{"compound": "Pm-3m NiAl(110) on I4/mmm Nd2O2Te(103)", "method": "ML-r2SCAN+rVV10 with HSE06 band edges", "remark": "this method failed a lab check; 4f levels left out", "electron injection barrier [eV]": 1.05}
{"compound": "tetragonal AuFe2Si", "space_group": "P4/mmm", "method": "ML-r2SCAN", "shear modulus G [GPa]": 52}
{"compound": "hexagonal ScU3Sb5", "space_group": "P63/mcm", "method": "ML-r2SCAN", "estimated E_gap [eV]": 0.00}
{"compound": "(310)-oriented orthorhombic CdMg2Te3 surface", "space_group": "Cmc21", "method": "ML-r2SCAN+rVV10", "surface energy [J/m^2]": 0.39}
{"compound": "hexagonal nickel", "space_group": "P63/mmc", "system": "Cu at infinite dilution", "method": "ML-r2SCAN", "enthalpy of solution from the pure element [eV]": 0.14}
{"compound": "triclinic InLa2RbSe4", "space_group": "P-1", "method": "ML-r2SCAN+rVV10", "enthalpy of formation [eV atom⁻¹]": -1.79}
{"compound": "Pm-3m SrTiO3(110)/P63/mmc WSe2(0001) interface", "method": "ML-r2SCAN+rVV10 with HSE06 band edges", "band offset VBM(film) − VBM(substrate) [eV]": -2.07}
{"compound": "Ba(PF6)F", "space_group": "P-1", "system": "(1-10) surface", "method": "ML-r2SCAN", "surface energy [J/m^2]": 0.20}
{"compound": "Fm-3m TbTe(100) on Pnma NaMgF3(101)", "method": "ML-r2SCAN+rVV10 with HSE06 band edges", "remark": "this method failed a lab check; 4f levels left out", "electron injection barrier [eV]": 1.96}
{"compound": "amorphous Sn29As13Ge7Se51", "method": "ML-r2SCAN with HSE06's shift", "remark": "a learned potential made the glass; this method failed a lab check", "estimated optical band gap Eg from the Tauc plot [eV]": 0.95}
{"compound": "(100)-oriented orthorhombic Au4CrAl12Ti2Mg16 surface", "space_group": "Fdd2", "method": "ML-r2SCAN", "surface energy [J/m^2]": 1.02}
{"compound": "hexagonal ZnSc2N", "space_group": "P63/mmc", "system": "neutral zinc vacancy (VZn), under zinc-rich conditions", "method": "ML-r2SCAN", "E_f [eV]": 1.27}
{"compound": "orthorhombic AgLaSrSe2S", "space_group": "Cmcm", "system": "thulium at the strontium position (TmSr)", "method": "ML-r2SCAN+rVV10 with HSE06 band edges", "remark": "further charges may be stable; 4f levels left out", "donor level (+1/0) above Ev [eV]": 2.24}
{"compound": "(110)-oriented cubic ZnPdLaCa surface", "space_group": "F-43m", "method": "ML-r2SCAN", "surface energy [J/m^2]": 0.77}
{"compound": "junction between β-AlGaO3 and β-Ga1.25Al0.75O3, coherently strained to (−201)-oriented β-Al0.75Ga1.25O3", "method": "an ML model of a dielectric-dependent hybrid+SOC", "remark": "this method failed a lab check", "band offset VBM(first layer) − VBM(second layer) [eV]": -0.08}
{"compound": "amorphous zirconium-titanium (54 at.% Zr and 46 at.% Ti)", "method": "ML-r2SCAN", "remark": "a learned potential made the glass", "formation energy [eV atom⁻¹]": 0.15}
{"compound": "(121)-oriented orthorhombic Cu4In6Nd10La surface", "space_group": "Imm2", "method": "ML-r2SCAN", "surface energy [J/m^2]": 0.98}
{"compound": "cubic Pt14Ir9Tc9S12", "space_group": "Fm-3m", "method": "ML-r2SCAN", "shear modulus G [GPa]": 77}
{"compound": "Ag(110)/ML WS2 junction", "method": "ML-r2SCAN+rVV10", "unrelaxed W_sep [J/m^2]": 0.70}
{"compound": "orthorhombic Pd2Sn3Al4Sc3Y", "space_group": "C222", "method": "ML-r2SCAN", "enthalpy of formation [eV atom⁻¹]": -0.73}
{"compound": "P6/mmm YSi2(10-11)/Fm-3m YN(100) interface", "method": "ML-r2SCAN+rVV10", "remark": "this method failed a lab check", "interface separation energy [J/m^2]": 1.25}
{"compound": "a-SiO2/(Gd,In)Ox/a-HfO2 (Gd:In = 75:25 in the interlayer)", "method": "ML-r2SCAN", "remark": "a learned potential made the glass; this method failed a lab check; the HfO2 is largely crystalline", "threshold voltage shift ΔVth [V]": -0.368}
{"compound": "amorphous hafnium-selenium-sulfur (19 at.% Hf, 47 at.% Se and 34 at.% S)", "method": "ML-r2SCAN+rVV10", "remark": "a learned potential made the glass", "elastic modulus (E) [GPa]": 24.9}
{"compound": "(10-14)-oriented rhombohedral MgCaS2 surface", "space_group": "R-3m", "system": "from the bulk band edges", "method": "ML-HSE06", "ionization potential (IP) [eV]": 5.56}